# A fitted model's guesses for materials that may not exist

- AuPd$_{2}$Al in P4/mmm, #123: ML-r2SCAN meta-GGA v$_{l}$ 4.61 km/s
- Ga$_{2}$Mo$_{3}$NiC$_{2}$ in P3m1, #156: ML-r2SCAN meta-GGA v$_{l}$ 6.42 km/s
- Al$_{2}$Sr$_{6}$O in P2$_{1}$/c, #14: ML-r2SCAN meta-GGA v$_{l}$ 3.64 km/s
- Co$_{7}$Zn in C2/m, #12: ML-r2SCAN meta-GGA v$_{l}$ 5.81 km/s
- Cr$_{7}$Ta$_{2}$Ti$_{3}$ in Immm, #71: ML-r2SCAN meta-GGA v$_{l}$ 5.44 km/s
- Zn$_{7}$IrLa$_{2}$ in P$\bar{4}$m2, #115: ML-r2SCAN meta-GGA v$_{l}$ 3.71 km/s
- Te$_{5}$InGa$_{2}$ in I4/mcm, #140: ML-r2SCAN meta-GGA v$_{l}$ 2.74 km/s
- YNdS$_{2}$ in R3m, #160: ML-r²SCAN+rVV10 v$_{l}$ 5.48 km/s